A fitted model's guesses for real and hypothetical materials (not simulated directly).

[ML-r²SCAN] MgAl2I8 (C2/m), (40-3) surface: E_vac − E_VBM = 6.61 eV
[ML-r²SCAN] CsHf2N3 (I4/mmm), (101) surface: specific surface energy = 1.19 J m-2
[ML-HSE06 + spin-orbit coupling] In0.4375Ga0.5625As0.9375Sb0.0625/AlAsSb (Sb fraction 0.375) heterojunction on a (001) GaSb substrate (remark: this method failed a lab check): ΔEv (first layer relative to the second layer) = 0.22 eV
[ML-r2SCAN+rVV10] TiO2(112) (I41/amd) on top of hexagonal LiPd(0001) (remark: this method failed a lab check): separation work = 1.86 J m-2
[ML-HSE06 + spin-orbit coupling] AlGaN (Al fraction 0.375)/InGaN (In fraction 0.25) heterojunction on a (0001) GaN substrate (remark: this method failed a lab check): ΔEc (second layer relative to the first layer) = -1.10 eV
[ML-r2SCAN+rVV10] tetragonal In(101) on top of tetragonal ThOS(001) (remark: this method failed a lab check): separation work = 0.52 J m-2
[ML-r²SCAN] hydrogen in titanium at 600 K: free energy of solute segregation to grain boundaries = 0.01 eV
[ML-r2SCAN with HSE06 band edges] ZrTe3/AlN(0001) stack (remark: this method failed a lab check): n-type Schottky barrier height = 1.94 eV
[ML-RPBE] Zr2N2Po (P63/mmc), (0001) surface: RPBE ΔE_ads(*H) = -0.40 eV
[ML-HSE06] GaGe3N5 (Pm): estimated band gap Eg = 2.61 eV
[ML-RPBE] Ge3AsS (Pnma), (101) surface: RPBE ΔE_ads(*H) = -0.07 eV
[ML-r2SCAN+rVV10] bilayer Li2Pt(OH)6 (remark: this method failed a lab check): interfacial work of separation = 0.720 J m-2
[ML-HSE06 + spin-orbit coupling] ZnS0.5625Te0.4375/In0.25Al0.75As0.3125P0.6875 on GaAs(001) (remark: this method failed a lab check): ΔEv (first layer relative to the second layer) = 0.18 eV
[ML-r²SCAN] crystalline Ti3HfC4 electrode on Al2O3 (remark: a learned potential made the glass): rigid work of separation = 1.43 J m-2
[ML-r2SCAN+U] CdNi(TeO3)2 (P1): effective hole mass = 3.5 m₀
[ML-r2SCAN+rVV10, from the Fermi surface] ScSb2S4 (R-3m): average Drude plasma frequency = 2.80 eV
[ML-r²SCAN] Be5Nb3V2Ni30 (P42/nmc): estimated band gap Eg = 0.00 eV
[ML-r2SCAN+rVV10] monolayer MoSe2 on TiTe2: unrelaxed W_sep = 0.28 J m-2
[ML-r2SCAN with HSE06's shift] amorphous Nb74Co26 oxynitride with 18% N (remark: a learned potential made the glass; this method failed a lab check): estimated optical band gap (Tauc) = 3.44 eV
[ML-r2SCAN on a learned potential's paths] SmAlIn (P-62m), In diffusing interstitially, path: the easiest: migration barrier = 0.35 eV
[ML-r2SCAN+rVV10 with HSE06 band edges] tetragonal Sr4As2O(001) grown on monoclinic ZnWO4(010): ΔEv (film relative to the substrate) = 3.49 eV
[ML-r2SCAN+rVV10] Sn0.1In0.1Te0.8 glass (remark: a learned potential made the glass): mass density ρm = 5.88 g/cm3
[ML-r2SCAN with HSE06 band edges] NbB2/Si(001) stack, with Sb segregated at the interface (remark: this method failed a lab check): n-type Schottky barrier height = 0.33 eV
[ML-r²SCAN] YGa/diamond(110) stack: interfacial energy = 3.58 J m-2